# ML estimates for known or invented materials

formula & functional & remark & electron barrier [eV] \\
\hline
Pt3In on AlGaSb2(001) & ML-r²SCAN with HSE06 band edges & this method failed a lab check & 0.51 \\
MgRh on AlAs(001) & ML-r²SCAN with HSE06 band edges & this method failed a lab check & 0.91 \\
CaAg in contact with H-terminated diamond(001) & ML-r²SCAN with HSE06 band edges & this method failed a lab check & 3.44 \\
CoGa in contact with F-terminated diamond(001) & ML-r²SCAN with HSE06 band edges & this method failed a lab check & 1.50 \\
YAu on BP(110) & ML-r²SCAN with HSE06 band edges & this method failed a lab check & 1.31 \\
ZrRu in contact with Si(001), with interfacial Au & ML-r²SCAN with HSE06 band edges & this method failed a lab check & 0.39 \\
Yb$_{3}$Ge$_{5}$ in contact with 3C-SiC(001) & ML-r²SCAN with HSE06 band edges & this method failed a lab check & 0.31 \\
LaPt5 on diamond(110) & ML-r²SCAN with HSE06 band edges & this method failed a lab check & 4.08 \\
Hf$_{2}$Si in contact with AlGaN$_{2}$(0001) & ML-r²SCAN with HSE06 band edges & this method failed a lab check & 0.78 \\
CuGa2 on AlN(000-1) & ML-r²SCAN with HSE06 band edges & this method failed a lab check & 2.31 \\
Ir2P on Ga2AsSb(110) & ML-r²SCAN with HSE06 band edges & this method failed a lab check & 0.11 \\
HfIr$_{3}$ in contact with AlSb(001) & ML-r²SCAN with HSE06 band edges & this method failed a lab check & 1.02 \\
MoN in contact with diamond(111) & ML-r²SCAN with HSE06 band edges & this method failed a lab check & 4.20 \\
TiN in contact with Si(111), with interfacial Ga & ML-r²SCAN with HSE06 band edges & this method failed a lab check & 0.58 \\
La4Rh3 on CdSe(0001) & ML-r²SCAN with HSE06 band edges & this method failed a lab check & -0.56 \\
LaPt$_{2}$ in contact with Cd$_{2}$SeTe(001) & ML-r²SCAN with HSE06 band edges & this method failed a lab check & -0.28 \\
IrSn$_{2}$ in contact with H-terminated diamond(110) & ML-r²SCAN with HSE06 band edges & this method failed a lab check & 4.91 \\
NbN in contact with Ge(111) & ML-r²SCAN with HSE06 band edges & this method failed a lab check & 0.68 \\
LaSe in contact with Si(110) & ML-r²SCAN with HSE06 band edges & this method failed a lab check & 0.71 \\
CrGe in contact with AlN(10-10) & ML-r²SCAN with HSE06 band edges & this method failed a lab check & 2.50 \\
TiAl in contact with Si(111) & ML-r²SCAN with HSE06 band edges & this method failed a lab check & 0.33 \\
LaIr$_{5}$ in contact with InAlAs$_{2}$(110) & ML-r²SCAN with HSE06 band edges & this method failed a lab check & 0.42 \\
HfGe in contact with ZnO(000-1) & ML-r²SCAN with HSE06 band edges & this method failed a lab check & 0.19 \\
NiSi$_{2}$ in contact with α-Ga$_{2}$O$_{3}$(0001) & ML-r²SCAN with HSE06 band edges & this method failed a lab check & 0.56 \\